Estimates, from a fitted model

Na2PdSe3 has an ML-estimated microhardness of approximately 52 HV.